At the ML-DFT-r2SCAN level, the amorphous SiO2/HfO2 interface modified by an oxide layer of 75 at.% La and 25 at.% Te on a cation basis (remark: a learned potential made the glass; this method failed a lab check; the HfO2 is largely crystalline) shows a threshold-voltage change (ΔVTH) of -0.617 V.

At the ML-DFT-r2SCAN level, the amorphous SiO2/HfO2 interface modified by an oxide layer of 50 at.% Nb and 50 at.% Sr on a cation basis (remark: a learned potential made the glass; this method failed a lab check; the HfO2 is largely crystalline) shows a threshold-voltage change (ΔVTH) of -0.678 V.

At the ML-DFT-r2SCAN level, the amorphous SiO2/HfO2 interface modified by an oxide layer of 50 at.% Ba and 50 at.% Nd on a cation basis (remark: a learned potential made the glass; this method failed a lab check; the HfO2 is largely crystalline) shows a threshold-voltage change (ΔVTH) of -1.039 V.

According to ML-DFT-r2SCAN, the amorphous SiO2/HfO2 interface modified by an oxide layer of 50 at.% Ga and 50 at.% Tl on a cation basis (remark: a learned potential made the glass; this method failed a lab check; the HfO2 is largely crystalline) has a threshold-voltage change (ΔVTH) of -0.747 V.

According to ML-DFT-r2SCAN, amorphous SiO2/HfO2 with an oxide layer of 50% Ba and 50% Na, at 10.9×10¹⁴ cations/cm² (remark: a learned potential made the glass; this method failed a lab check; the HfO2 is largely crystalline) has a threshold-voltage change (ΔVTH) of -1.499 V.

At the ML-DFT-r2SCAN level, the a-SiO2/a-HfO2 interface with TbO_x interlayer (Tb dose 10.9×10¹⁴ cm⁻²) (remark: a learned potential made the glass; this method failed a lab check; the HfO2 is largely crystalline) shows a threshold-voltage change (ΔVTH) of -0.410 V.

According to ML-DFT-r2SCAN, amorphous SiO2/HfO2 with an oxide layer of Y, at 3.6×10¹⁴ cations/cm² (remark: a learned potential made the glass; this method failed a lab check; the HfO2 is largely crystalline) has a threshold-voltage change (ΔVTH) of -0.389 V.

At the ML-DFT-r2SCAN level, the a-SiO2/a-HfO2 interface with UO_x interlayer (U dose 10.9×10¹⁴ cm⁻²) (remark: a learned potential made the glass; this method failed a lab check; the HfO2 is largely crystalline) shows a threshold-voltage change (ΔVTH) of -0.257 V.